A fitted model's guesses for known or invented materials (not calculations).

When tetragonal CrPd5Au4 (space group P4/mmm) is calculated with ML-r2SCAN, the formation energy from the elements is -0.13 eV atom⁻¹. When Fe2SBr2 (space group Cmcm) is calculated with ML-r2SCAN+U+rVV10, the formation energy from the elements is -0.64 eV atom⁻¹. When orthorhombic Co2V3 (space group Fdd2) is calculated with ML-r2SCAN, the formation energy from the elements is -0.07 eV atom⁻¹. We ran ML-r2SCAN on Dy3Mn5Nb2Al3 (space group Amm2) and found that its formation energy from the elements is -0.22 eV atom⁻¹. When LaY3Co8B8 (space group P-3m1) is calculated with ML-r2SCAN, the formation energy from the elements is -0.45 eV atom⁻¹. When trigonal CaCd2Ni6Rh2O14 (space group P3m1) is calculated with ML-r2SCAN+U, the formation energy from the elements is -1.26 eV atom⁻¹. We ran ML-r2SCAN+rVV10 on monoclinic HfV2Se6 (space group C2/m) and found that its formation energy from the elements is -1.03 eV atom⁻¹. We ran ML-r2SCAN on hexagonal Sc2MnZnCo2 (space group P-62m) and found that its formation energy from the elements is -0.20 eV atom⁻¹. We ran ML-r2SCAN on tetragonal ordered Si2.5Sn0.5Cu (space group I4/mmm) and found that its formation energy from the elements is 0.15 eV atom⁻¹. We ran ML-r2SCAN on Cu2MgRh4S8 (space group R-3m) and found that its formation energy from the elements is -0.66 eV atom⁻¹. We ran ML-r2SCAN+rVV10 on rhombohedral Sr8Ce2MgGa3Ni3 (space group R-3m) and found that its formation energy from the elements is -0.18 eV atom⁻¹. When C6H6ClCuNO3 (space group P-1) is calculated with ML-vdW-DF-cx, the formation energy from the elements is -0.40 eV atom⁻¹.